# A fitted model's guesses

C vacancy migration in ScTiC4 (space group P6/mmm, no. 191) (path: the easiest) was studied in ML-r2SCAN on a learned potential's paths, where its Em equals 1.41 eV. O vacancy migration in K2NiF4-type La2NiO4 (ion charge: -2, path: the easiest) was studied in ML-HSE06 on a learned potential's paths, where its Em equals 0.58 eV. Co migration by the vacancy mechanism in Co6ZrO12 (space group R-3) (charge: 3, path: the easiest) was studied in ML-r2SCAN on a learned potential's paths, where its Em equals 2.03 eV. Within ML-r2SCAN on a learned potential's paths, O vacancy migration in Cs2UO4 (space group I4/mmm, no. 139) (ion charge: -2, path: the easiest) is found to have an Em of 0.74 eV. Within ML-r2SCAN on a learned potential's paths, migration of the Ge interstitial in Sr2Ge (space group Fm-3m, no. 225) (path: the easiest) is found to have an Em of 0.95 eV. Within ML-HSE06 on a learned potential's paths, K vacancy migration in K2Be2Si3O9 (space group P2_1/c, no. 14) (ion charge: 2, path: the easiest) is found to have an Em of 0.89 eV. Within ML-HSE06 on a learned potential's paths, Sc vacancy migration in Sc2Se3 (space group R-3m, no. 166) (ion charge: 3, path: the easiest) is found to have an Em of 1.24 eV. Within ML-HSE06 on a learned potential's paths, Ni vacancy migration in NiZrO3 (space group Pm-3m, no. 221) (ion charge: 2, path: the easiest) is found to have an Em of 1.60 eV. Within ML-HSE06 on a learned potential's paths, Mg vacancy migration in MgNi2Fe(PO4)3 (space group Imma, no. 74) (ion charge: 2, path: the easiest) is found to have an Em of 1.03 eV. O vacancy migration in MnMoO4 (space group P2/c, no. 13) (ion charge: -2, path: the easiest) was studied in ML-HSE06 on a learned potential's paths, where its Em equals 0.82 eV. S vacancy migration in Ca11Si4O18S (space group I4/mmm, no. 139) (ion charge: 2, path: the easiest) was studied in ML-r2SCAN on a learned potential's paths, where its Em equals 1.73 eV. Sm vacancy migration in LaSmCr2O8 (space group I-4m2, no. 119) (ion charge: 3, path: the easiest) was studied in ML-HSE06 on a learned potential's paths, where its Em equals 2.49 eV.